A fitted model's guesses for real and hypothetical materials:

## Cs3InSb2 (C2/m)
ML-HSE results
formation energy: -0.5 eV/atom